Surrogate-model predictions

estimated r2SCAN+rVV10 gives tetragonal TiAl3(112)/trigonal La2O3(01-11) (remark: this method failed a lab check: work of separation) a work of separation of 1.22 J/m². estimated r2SCAN+rVV10 gives hexagonal YCu5(10-10)/cubic Cu(100) a work of separation of 2.78 J/m². estimated r2SCAN+rVV10 gives cubic RuAl(111)/rhombohedral Ni3Se2(11-20) a work of separation of 4.16 J/m². estimated r2SCAN+rVV10 gives cubic Li3NbO4(100)/orthorhombic Pb2OClF(010) a work of separation of 0.26 J/m².